At the ML-DFT (r2SCAN) level, tetragonal Hf2ZrC3 (I4mm) shows an electronic density of states at the Fermi level N(E_F) of 0.114 per eV per atom.
At the ML-DFT (r2SCAN) level, monoclinic RbZnSn2IO8 (C2/m) shows a bulk modulus B of 60 GPa.